Values estimated by a neural network (not simulated directly):

We ran ML-r2SCAN+rVV10 with HSE06 band edges on a Ta(110) (Im3̄m) contact on Lu₂Si₂O₇(010) (C2/m) (remark: this method failed a lab check) and found that its electron barrier height is 1.96 eV.